Estimates for ideal, clean interfaces

cubic HfMo2 (100)/cubic LuRh2 (100)
functional: estimated r2SCAN+rVV10
ideal work of separation (W_sep): 5.98 J m⁻²

LiYF4 (101)/Li (110) interface
functional: estimated r2SCAN+rVV10
remark: this method failed a lab check: a work of adhesion's change between two substrates
separation work: 0.73 J m⁻²

Pm-3m CuAu3(100) on Fm-3m SnF3(100)
functional: estimated r2SCAN+rVV10
remark: this method failed a lab check: work of separation
ideal work of separation (W_sep): 0.6 J m⁻²

tetragonal SrHBr (001)/trigonal Li2CeN2 (0001)
functional: estimated r2SCAN+rVV10
ideal work of separation (W_sep): 0.25 J m⁻²

Fm-3m Pd(110) on C2/m Ta2Te3(20-1)
functional: estimated r2SCAN+rVV10
ideal work of separation (W_sep): 1.64 J m⁻²

La(001) on LaGaO3(120) (orthorhombic perovskite structure)
functional: estimated r2SCAN+rVV10
remark: this method failed a lab check: a work of adhesion's change between two substrates
separation work: 2.25 J m⁻²

hexagonal Pm (0001)/hexagonal Mo2GaC (10-12)
functional: estimated r2SCAN+rVV10
ideal work of separation (W_sep): 3.33 J m⁻²

Ta2O5 (100)/TiAl (101) interface
functional: estimated r2SCAN+rVV10
remark: this method failed a lab check: a work of adhesion's change between two substrates
separation work: 1.73 J m⁻²

Li-terminated LiAlO2 (101)/Zn (0001) interface
functional: estimated r2SCAN+rVV10
remark: this method failed a lab check: a work of adhesion's change between two substrates
separation work: 0.6 J m⁻²

I4/mcm Ta5Si3(211) on I41md TaP(103)
functional: estimated r2SCAN+rVV10
ideal work of separation (W_sep): 3.43 J m⁻²

cubic NbN (100)/orthorhombic BaCl2 (100)
functional: estimated r2SCAN+rVV10
remark: this method failed a lab check: work of separation
ideal work of separation (W_sep): 0.54 J m⁻²

trigonal SrMg2Sb2 (0001)/orthorhombic FeP2 (001)
functional: estimated r2SCAN+rVV10
ideal work of separation (W_sep): 1.37 J m⁻²

I4/mcm CuAl2(110) on Fm-3m Al(110)
functional: estimated r2SCAN+rVV10
ideal work of separation (W_sep): 1.88 J m⁻²

P63/mmc Mo2GaC(10-12) on Cmcm CaSO4(100)
functional: estimated r2SCAN+rVV10
remark: this method failed a lab check: work of separation
ideal work of separation (W_sep): 0.65 J m⁻²

orthorhombic RuSb2 (110)/rhombohedral RbHoSe2 (10-14)
functional: estimated r2SCAN+rVV10
ideal work of separation (W_sep): 0.48 J m⁻²

B-terminated VB2 (0001)/Os (0001) interface
functional: estimated r2SCAN+rVV10
remark: this method has passed no lab check, and failed one on pairs that react
separation work: 4.61 J m⁻²